Machine-learning estimates, not calculations

Crystal	Space group	System	Method	Remark	Result
ferroelectric orthorhombic HfO2	-	O-site Se next to O-site N	ML-predicted hybrid DFT (HSE06)	-	pairing energy (positive means attraction) for (N_O–Se_O)^3- formed from N_O^1- + Se_O^2- 0 eV
4H-SiC	P63mc	La on Si's site next to interstitial N	estimated hybrid DFT (HSE06)	shallow levels aren't counted	(1+/0) charge transition level above the VBM 0.81 eV